At the ML-r2SCAN+rVV10 level, PdCTe (space group P3m1) shows a least unscreened plasma energy over polarisations of 2.56 eV.
At the ML-DFT (r2SCAN) level, LaAgGa3 (space group Cmcm) shows a least unscreened plasma energy over polarisations of 3.97 eV.
At the ML-DFT (r2SCAN) level, TaCo2Ag (space group P4/mmm) shows a least unscreened plasma energy over polarisations of 1.78 eV.
At the ML-DFT (r2SCAN) level, Fe5O3 (space group I4/mcm) shows a least unscreened plasma energy over polarisations of 1.25 eV.